Estimates from a network trained on simulations for possibly hypothetical materials (not simulated directly).

Compound, Space group, System, Functional, Remark, Result
ordered AgInSe1.5S0.5, "C2, No. 5", "Mn dopant on an In site, at the allowed chemical potentials that minimize its formation energy", ML-r2SCAN+rVV10 with HSE06 band edges, further charges may be stable, formation energy ΔE_f with the Fermi level at the center of the bandgap 0.56 eV
Sn (100)/HfSiO4 (101), -, -, ML-r2SCAN+rVV10 with HSE06 band edges, -, Schottky barrier Φ_n 3.53 eV
Ba2TbRuO6, "Fm-3m, No. 225", -, ML-r2SCAN and HSE06, -, high-frequency dielectric constant ε_∞ 5.04
amorphous SiO2/HfO2 with an oxide layer of 50% In and 50% W, -, -, ML-r2SCAN, a learned potential made the glass; this method failed a lab check; the HfO2 is largely crystalline, V_t shift -0.205 V
Ge-Si-Sn-O glass (cation ratio Ge:Si:Sn = 63:27:10), -, -, ML-r2SCAN+rVV10, a learned potential made the glass, formation energy E_f -2.03 eV atom⁻¹
ordered Hf0.5Ti0.5As, "P63mc, No. 186", -, ML-r2SCAN, -, bulk modulus 128 GPa
CrB-type ScGa (131), -, -, ML-r2SCAN, -, surface formation energy 1.37 J m⁻²
I-42d CdSnP2(100) on Pnma LaBO3(101), -, -, ML-r2SCAN+rVV10 with HSE06 band edges, -, valence band step from LaBO3 to CdSnP2 2.71 eV